Estimated by a model fitted to DFT

Pt3Ge (101) (I4/mcm)/Ga2O3 (01-12) (R-3c) junction by estimated r2SCAN+rVV10 (remark: this method failed a lab check: work of separation) → interface separation energy 1.5 J m-2
P42/mnm ZnF2(101) on Fm-3m BaF2(110) by estimated r2SCAN+rVV10 → interface separation energy 0.6 J m-2
Cr(110) on TiC(110) (rock salt structure) by estimated r2SCAN+rVV10 (remark: this method has passed no lab check, and failed one on pairs that react) → work of interfacial separation per unit area 4.8 J m-2
ErAs (100) (Fm-3m)/Fe3O4 (110) (Fd-3m) junction by estimated r2SCAN+rVV10 → interface separation energy 2 J m-2
YAg (111) (Pm-3m)/Al (111) (Fm-3m) junction by estimated r2SCAN+rVV10 → interface separation energy 2.2 J m-2
Pd3Sn (111) (Pm-3m)/Co (0001) (P63/mmc) junction by estimated r2SCAN+rVV10 → interface separation energy 3.2 J m-2
ZrGe (001) (Pnma)/CoGe2 (110) (Cmce) junction by estimated r2SCAN+rVV10 → interface separation energy 2.6 J m-2
Fe (110) (Im-3m)/YIr2 (100) (Fd-3m) junction by estimated r2SCAN+rVV10 → interface separation energy 3.8 J m-2